Rough figures, taken from calculations and perturbed at random

Calculations on Si on Al's site next to Ti on Al's site in alpha-Al2O3 [R-3c] with approximate HSE06 (remark: some electrons of Si_Al(-2) may be the host's own) yield a binding energy (positive if they attract) (Si_Al(-2) + Ti_Al(-1) → Si_Al–Ti_Al(-3)) of 0.3 eV. Calculations on a hafnium–silicon defect pair (Hf_Al–Si_Al) in 2H-aluminum nitride with approximate HSE06 yield a transition level above valence band (0/-1) of 4.72 eV. Calculations on a gallium–vacancy defect pair (Ga_Mg–V_Mg) in magnesium oxide (MgO) [Fm-3m, No. 225] with approximate HSE06 yield a transition level above valence band (-1/-3) of 6.27 eV. Calculations on Pt migration by the interstitial mechanism in In2O3 [Ia-3] (bixbyite, charge +2) with approximate r2SCAN (remark: r2SCAN's barrier changed by +0.32 eV from the smaller supercell to the larger, so it may not be converged in the cell's size) yield a migration barrier (in all three dimensions) of 1.31 eV. With approximate HSE06, we obtain for Ge on Ga's site next to interstitial N in wurtzite GaN [P63mc] a transition level above valence band (+2/+1) of 1.12 eV. Calculations on a beryllium–silicon defect pair (Be_B–Si_As) in c-boron arsenide with approximate HSE06 yield a binding energy (positive if they attract) (Be_B(-1) + Si_As(-1) → Be_B–Si_As(-2)) of -0.99 eV. Calculations on interstitial molybdenum diffusion in carbon (C) [Fd-3m, No. 227] (diamond-cubic, neutral charge state) with approximate r2SCAN (remark: At the highest saddle the closed shell isn't the lowest electronic state) yield a migration barrier (in all three dimensions) of 4.44 eV. Calculations on a selenium–zinc defect pair (Se_As–Zn_Ga) in zinc-blende gallium arsenide with approximate HSE06 yield a binding energy (positive if they attract) (Se_As(+1) + Zn_Ga(-1) → Se_As–Zn_Ga(0)) of 0.19 eV. With approximate HSE06, we obtain for Al on Sn's site next to Al on Sn's site in rutile SnO2 [P42/mnm] a binding energy (positive if they attract) (Al_Sn(-1) + Al_Sn(-1) → Al_Sn–Al_Sn(-2)) of 0.07 eV. Calculations on interstitial fluorine diffusion in germanium dioxide (GeO2) [P42/mnm, No. 136] (rutile, 1+ charge state) with approximate r2SCAN yield a migration barrier (along [1 -1 0]) of 1.6 eV. Calculations on N on O's site next to Zr on Si's site in α-quartz SiO2 [P3221] with approximate HSE06 yield a transition level below conduction band (+2/+1) of 6.49 eV. Calculations on an aluminum–aluminum defect pair (Al_Y–Al_Y) in C-type yttrium oxide with approximate HSE06 yield a binding energy (positive if they attract) (between neutral defects) of 0.05 eV. With approximate HSE06, we obtain for a hafnium–magnesium defect pair (Hf_Zr–Mg_Zr) in monoclinic zirconia [P21/c, No. 14] (remark: the host may rearrange around Hf_Zr–Mg_Zr(+1); the host may rearrange around Mg_Zr(+1)) a binding energy (positive if they attract) (Hf_Zr(0) + Mg_Zr(+1) → Hf_Zr–Mg_Zr(+1)) of 0.28 eV. Calculations on a nitrogen–nitrogen defect pair (N_Te–N_Te) in cubic zinc telluride with approximate HSE06 (remark: a lower state of N_Te–N_Te(-1) may be missing) yield a binding energy (positive if they attract) (between neutral defects) of -0.21 eV. With approximate HSE06, we obtain for a nitrogen–tantalum defect pair (N_O–Ta_Hf) in HZO (HfZrO4) [Pc, No. 7] (modeled as an ordered alloy) a binding energy (positive if they attract) (N_O(-1) + Ta_Hf(-1) → N_O–Ta_Hf(-2)) of 0 eV. With approximate HSE06, we obtain for a magnesium–phosphorus defect pair (Mg_In–P_In) in zinc-blende indium phosphide a binding energy (positive if they attract) (Mg_In(-1) + P_In(+2) → Mg_In–P_In(+1)) of 0.97 eV.